Crystal & Functional & Remark & Valence offset (film less substrate) [eV] \\
\hline
Cu$_{2}$SnS$_{3}$ (010) (Cc) grown on BaTe (100) (Fm$\bar{3}$m) & ML-r²SCAN+rVV10 with HSE06 band edges & - & 0.2 \\
Cu$_{2}$SiS$_{3}$ (010) (Cc) grown on BiPO$_{4}$ (0001) (P3$_{1}$21) & ML-r²SCAN+rVV10 with HSE06 band edges & - & 2.7 \\
TlInS$_{2}$ (0001) (P6$_{3}$/mmc) grown on Si (111) (Fd$\bar{3}$m) & ML-r²SCAN+rVV10 with HSE06 band edges & - & 0.1 \\
GaSb (111)A (F$\bar{4}$3m) grown on SrSiO$_{3}$ (10$\bar{1}$) (C2/c) & ML-r²SCAN+rVV10 with HSE06 band edges & - & 4.6 \\
Si$_{2}$N$_{2}$O (110) (Cmc2$_{1}$) grown on MoTe$_{2}$ (0001) (P6$_{3}$/mmc), lattice match 2 & ML-r²SCAN+rVV10 with HSE06 band edges & - & -1.8 \\
MoS$_{2}$ (0001) (R3m) grown on RbI (100) (Fm$\bar{3}$m) & ML-r²SCAN+rVV10 with HSE06 band edges & - & 0.4 \\
SrO$_{2}$ (001) (I4/mmm) grown on Ga$_{2}$O$_{3}$ (100) (C2/m) & ML-r²SCAN+rVV10 with HSE06 band edges & - & 1.5 \\
TiPtSn (100) (F$\bar{4}$3m) grown on Ga$_{2}$O$_{3}$ (100) (C2/m) & ML-r²SCAN+rVV10 with HSE06 band edges & - & 3.4 \\
RuAl$_{2}$ (001) (Fddd) grown on SiO$_{2}$ (10$\bar{1}$0) (P3$_{2}$21), lattice match 2 & ML-r²SCAN+rVV10 with HSE06 band edges & - & 4.9 \\
F-43m InAs(110) on R-3m KLaTe2(10-11) & ML-r²SCAN+rVV10 with HSE06 band edges & - & 0.4 \\
RbDyS$_{2}$ (10$\bar{1}$4) (R$\bar{3}$m) grown on SnS$_{2}$ (0001) (P$\bar{3}$m1) & ML-r²SCAN+rVV10 with HSE06 band edges & 4f levels left out & 1.7 \\
AlAs (110) (F$\bar{4}$3m) grown on SrTe (100) (Fm$\bar{3}$m) & ML-r²SCAN+rVV10 with HSE06 band edges & - & -0.2 \\
CaS (100) (Fm$\bar{3}$m) grown on ZnS (111)A (F$\bar{4}$3m) & ML-r²SCAN+rVV10 with HSE06 band edges & - & -0.3 \\
P42/nmc ZrO2(100) on P2/c MgWO4(010) & ML-r²SCAN+rVV10 with HSE06 band edges & - & 0.8 \\
ZrSiO$_{4}$ (100) (I4$_{1}$/amd) grown on ZrSe$_{2}$ (0001) (P$\bar{3}$m1) & ML-r²SCAN+rVV10 with HSE06 band edges & - & -3.0 \\
SrSi$_{6}$N$_{8}$ (010) (Imm2) grown on Se (10$\bar{1}$0) (P3$_{1}$21) & ML-r²SCAN+rVV10 with HSE06 band edges & - & -1.0 \\
ZnSe (110) (F$\bar{4}$3m) grown on As$_{2}$Se$_{3}$ (010) (P2$_{1}$/c) & ML-r²SCAN+rVV10 with HSE06 band edges & - & -0.2 \\
Cmcm NaAlF4(010) on Fd-3m CoAl2O4(111) & ML-r²SCAN+rVV10 with HSE06 band edges & - & -4.5 \\
Cmc21 ZrGeTe4(010) on Pn-3m SiC2N4(100) & ML-r²SCAN+rVV10 with HSE06 band edges & - & 2.3 \\
HfZrO$_{4}$ (001) (P2$_{1}$) [ferroelectric hafnia (100)] grown on BN (0001) (P6$_{3}$/mmc), lattice match 2 & ML-r²SCAN+rVV10 with HSE06 band edges & - & -2.0 \\
SrSnO$_{3}$ (010) (Pnma) grown on ZnTiO$_{3}$ (0001) (R$\bar{3}$) & ML-r²SCAN+rVV10 with HSE06 band edges & - & 0.6 \\
F-43m ZnS(110) on P-3m1 MgBr2(0001) & ML-r²SCAN+rVV10 with HSE06 band edges & - & 1.2 \\
BN (0001) (P6$_{3}$/mmc) grown on Si (110) (Fd$\bar{3}$m) & ML-r²SCAN+rVV10 with HSE06 band edges & - & -1.7 \\
SnTe (100) (Fm$\bar{3}$m) grown on SrZrO$_{3}$ (100) (Pm$\bar{3}$m) & ML-r²SCAN+rVV10 with HSE06 band edges & - & 3.2 \\
SnTe (110) (Fm$\bar{3}$m) grown on Li$_{2}$S (111) (Fm$\bar{3}$m) & ML-r²SCAN+rVV10 with HSE06 band edges & - & 1.4 \\
P42/mnm SnO2(100) on Fm-3m BaS(100) & ML-r²SCAN+rVV10 with HSE06 band edges & - & -2.2 \\
MgTiO$_{3}$ (01$\bar{1}$2) (R$\bar{3}$) grown on HfO$_{2}$ (010) (Pbca) & ML-r²SCAN+rVV10 with HSE06 band edges & - & -0.1 \\
MgAl$_{2}$C$_{2}$ (0001) (P$\bar{3}$m1) grown on GaAs (111)B (F$\bar{4}$3m) & ML-r²SCAN+rVV10 with HSE06 band edges & - & -0.2 \\
RbNdS$_{2}$ (0001) (R$\bar{3}$m) grown on NaN$_{3}$ (01$\bar{1}$2) (R$\bar{3}$m) & ML-r²SCAN+rVV10 with HSE06 band edges & 4f levels left out & 3.1 \\
TlI (001) (Cmcm) grown on GaAs (111)B (F$\bar{4}$3m), lattice match 2 & ML-r²SCAN+rVV10 with HSE06 band edges & - & -1.3 \\
Ba$_{2}$TiO$_{4}$ (001) (P2$_{1}$/c) grown on CaMg$_{2}$As$_{2}$ (0001) (P$\bar{3}$m1) & ML-r²SCAN+rVV10 with HSE06 band edges & - & -3.3 \\
Li$_{2}$PdO$_{2}$ (001) (Immm) grown on MoSe$_{2}$ (0001) (P6$_{3}$/mmc) & ML-r²SCAN+rVV10 with HSE06 band edges & - & -0.2 \\